Source of all values: a machine-learned model estimating the named method's output, not calculations or measurements. Some random noise has been added.

In ML-predicted HSE06, the defect-pair binding energy (all species neutral, positive for attraction) associated with the Sb-on-Cd substitution with a single Al atom replacing Cd as its nearest neighbour in CdTe is about 0.4 eV.
Evaluating the pairing energy (isolated neutral defects minus neutral pair, positive if bound) for the first-neighbour pair formed by an extra N atom between lattice sites and Pd at an interstitial site in LaAlO3 with ML-predicted HSE06 gives 4.38 eV.
ML-predicted HSE06 | a defect pair in TiO2 (P42/mnm) with the Br_O substitutional defect next to the Au_i defect | association energy (energy released on pairing, with all species neutral) | 1.6 eV
[ML-predicted HSE06] The binding energy (drop in energy from two distant neutral defects to one neutral pair) for the Ta-on-Al substitution immediately neighbouring the Ta_i defect in α-Al2O3 is 2.3 eV.
Note on Cl at an interstitial site and Bi on the O sublattice on neighbouring sites in anatase TiO2 (remark: all defects neutral): defect-defect binding energy with ML-predicted HSE06 is about 2.97 eV.
At the ML-predicted HSE06 level, the pair dissociation energy (energy needed to split the neutral pair into isolated neutral defects) for hafnon, HfSiO4 containing one Zn atom in an interstitial position and Pt at a site normally held by Hf as nearest neighbours is 7.1 eV.
At the ML-predicted HSE06 level, the binding energy (drop in energy from two distant neutral defects to one neutral pair) for the Au_i defect directly beside Cl substituting for Se in zinc-blende ZnSe is 1.4 eV.
System: the Sb-on-Ga substitution in the first coordination shell of Li occupying one Zn site in crystalline InGaZnO4, with Ga and Zn ordered in rows; functional: ML-predicted HSE06; pairing energy (isolated neutral defects minus neutral pair, positive if bound): about 3.44 eV.
Estimated pairing energy (isolated neutral defects minus neutral pair, positive if bound) for Ca substituting for B directly beside the vanadium-on-B substitution in bulk hexagonal BN (ML-predicted HSE06): 5.00 eV.
Note on the Mg_Ti substitutional defect as a nearest neighbour of vanadium at an interstitial site in rutile TiO2: pair stabilization energy (energy saved by combining two neutral defects into a neutral complex) with ML-predicted HSE06 is about 4.76 eV.
The ML-predicted HSE06 binding energy (cost of moving the two defects far apart, all species neutral) for substitutional vanadium on the Ga site and interstitial Li in adjacent positions in the wurtzite GaN lattice is about 0.3 eV.
The pair binding energy that ML-predicted HSE06 assigns to an interstitial Ag atom adjacent to the Fe_Al substitutional defect in zinc-blende AlAs (remark: all defects neutral) is about 0.7 eV.
With ML-predicted HSE06, the binding energy (cost of moving the two defects far apart, all species neutral) for substitutional Cl on the S site as a nearest neighbour of the Mn-on-Zn substitution in zinc-blende ZnS is 0.9 eV.
ML-predicted HSE06 neutral complex binding energy for zinc-blende GaP with Ag on the Ga sublattice sitting right next to the As_P substitutional defect: about 0.29 eV.
Method: ML-predicted HSE06; property: defect-pair binding energy (all species neutral, positive for attraction); structure: the Br_O substitutional defect next to one S atom in an interstitial position in GeO2 (P3121); value: 2.36 eV.
